Properties predicted by machine learning for real and hypothetical materials.

Q: What does ML-r2SCAN+rVV10 give for Cs2SrF4 (I4/mmm)?
A: The Young's modulus is 36 GPa.

Task: estimate the ML-r2SCAN result for rhombohedral scandium titanium nitride Sc20Ti7N26 (R3m).
Answer: Young's modulus 408 GPa

Q: What does ML-r2SCAN give for monoclinic Eu2Sr2MnFeTa2O12 (C2/m)?
A: The Young's modulus is 211 GPa.

Q: What does ML-r2SCAN+rVV10 give for monoclinic Cs3Rb3Te2S2Cl2 (C2/m)?
A: The Young's modulus is 17 GPa.

Q: What does ML-r2SCAN+rVV10 give for tetragonal Gd-Os compound Gd2Os (I4/mmm)?
A: The Young's modulus is 84 GPa.

Q: What does ML-r2SCAN give for hexagonal Nd-Pd-Cu-In compound Nd3Pd2CuIn3 (P-62m)?
A: The Young's modulus is 87 GPa.

Q: What does ML-r2SCAN give for tetragonal manganese palladium antimonide MnPd14Sb (P4/mmm)?
A: The Young's modulus is 128 GPa.

Q: What does ML-r2SCAN give for Ga2MoTc2 (Cmmm)?
A: The Young's modulus is 233 GPa.